Surrogate-model predictions

P2₁/m Ta₂Se₃(101̄) on Fm3̄m Co₂MnAl(110) by ML-r²SCAN+rVV10 → interfacial work of separation 1.35 J/m2
P4₂/mnm CoF₂(100) on P2₁2₁2₁ BeO₂H₂(001) by ML-r²SCAN+rVV10 → interfacial work of separation 1.13 J/m2
P6₃/mmc Zr₂InN(0001) on P3̄m1 NiTe₂(0001) by ML-r²SCAN+rVV10 → interfacial work of separation 2.71 J/m2
P6̄m2 TaN(101̄0) on Pnnm PtGe₂(101) by ML-r²SCAN+rVV10 → interfacial work of separation 1.47 J/m2
P6̄2m Pd₂Ge(101̄0) on I4₁/amd Sn(101) by ML-r²SCAN+rVV10 → interfacial work of separation 2.13 J/m2
Fm3̄m HfN(100) on Im3̄m Li(110) by ML-r²SCAN+rVV10 → interfacial work of separation 1.46 J/m2
Pb(001) on HfO2(−111) (baddeleyite structure) by ML-r²SCAN+rVV10 (remark: this method failed a lab check: a work of adhesion's change between two substrates) → interfacial work of separation 0.49 J/m2
Pm3̄m FeCo(110) on Fm3̄m KI(110) by ML-r²SCAN+rVV10 (remark: this method failed a lab check: work of separation) → interfacial work of separation 0.57 J/m2
P4₂/n Zr₃Si(110) on Pnma LaGaO₃(100) by ML-r²SCAN+rVV10 (remark: this method failed a lab check: work of separation) → interfacial work of separation 3.41 J/m2
Pnma Pt₃Ge₂(001) on Cmcm DyCl₃(001) by ML-r²SCAN+rVV10 (remark: this method failed a lab check: work of separation) → interfacial work of separation 0.38 J/m2
R32 Ni₃S₂(011̄2) on P4/mcc NbTe₄(100) by ML-r²SCAN+rVV10 → interfacial work of separation 1.28 J/m2
I4/mcm Hf₂Si(211) on P3̄m1 Nd₂O₂Se(0001) by ML-r²SCAN+rVV10 (remark: this method failed a lab check: work of separation) → interfacial work of separation 1.8 J/m2
I4₁/amd Sn(100) on P6/mmm NbB₂(112̄0) by ML-r²SCAN+rVV10 → interfacial work of separation 1.92 J/m2
Pm-3m SmRh(100) on P21/c HfO2(10-1) by ML-r²SCAN+rVV10 (remark: this method failed a lab check: work of separation) → interfacial work of separation 2.12 J/m2
R3̄c Ni₃C(101̄4) on Pm3̄m YbHg(100) by ML-r²SCAN+rVV10 → interfacial work of separation 3.5 J/m2
Pbcn Mo2C(010) on Pmc21 AlInN2(010) [wurtzite (10-10)] by ML-r²SCAN+rVV10 (remark: this method failed a lab check: work of separation) → interfacial work of separation 3.23 J/m2
Fm3̄m LaSb(100) on Pnma IrSi(101) by ML-r²SCAN+rVV10 → interfacial work of separation 1.71 J/m2
I4/mcm Ta₂Si(101) on I4̄2m Ag₂ZnSnS₄(110) by ML-r²SCAN+rVV10 (remark: this method failed a lab check: work of separation) → interfacial work of separation 2.51 J/m2
I4/mmm TiAl₃(101) on Fm3̄m Cu(100) by ML-r²SCAN+rVV10 → interfacial work of separation 3.24 J/m2
P6/mmm YCu₅(0001) on P6₂22 NbGe₂(0001) by ML-r²SCAN+rVV10 → interfacial work of separation 3.52 J/m2
Fm3̄m YH₂(110) on P4/mmm MnPt(110) by ML-r²SCAN+rVV10 → interfacial work of separation 2.38 J/m2
I4/mcm Mo₅Si₃(110) on Pbcn Mo₂C(010) by ML-r²SCAN+rVV10 → interfacial work of separation 4.49 J/m2
C2/m NbAs₂(101̄) on P6₃/mmc BaAgP(101̄0) by ML-r²SCAN+rVV10 (remark: this method failed a lab check: work of separation) → interfacial work of separation 1.12 J/m2
Fm3̄m ThN(100) on P6̄m2 LiPd(101̄1) by ML-r²SCAN+rVV10 → interfacial work of separation 2.08 J/m2
Pnma Pd₃B(001) on P2₁/m ZrTe₃(101̄) by ML-r²SCAN+rVV10 → interfacial work of separation 1.63 J/m2
Pbcn W₂C(010) on R3̄m B(011̄2) by ML-r²SCAN+rVV10 (remark: this method failed a lab check: work of separation) → interfacial work of separation 4.73 J/m2
I4/mcm Ta2B(101) on Pm-3m TaIr3(110) by ML-r²SCAN+rVV10 → interfacial work of separation 7.26 J/m2
Al(001) on MoB2(01−12) (rhombohedral MoB2 structure) by ML-r²SCAN+rVV10 (remark: this method has passed no lab check, and failed one on pairs that react) → interfacial work of separation 3.28 J/m2
P4₂/ncm AuI(001) on Fddd SrN₆(001) by ML-r²SCAN+rVV10 → interfacial work of separation 0.18 J/m2
Pnma GeS(100) on P6₃/mmc MoSe₂(0001) by ML-r²SCAN+rVV10 → interfacial work of separation 0.36 J/m2
Pm-3m Ti3AlC(100) on Pm-3m ScAl3(110) by ML-r²SCAN+rVV10 → interfacial work of separation 3.01 J/m2
P4/mbm Mo₃B₂(201) on P3̄m1 Ag₂F(011̄1) by ML-r²SCAN+rVV10 → interfacial work of separation 2.43 J/m2